In B₆C₃O₁₇Tl₄ the ML-estimated band gap energy is 4.7 eV at room temperature.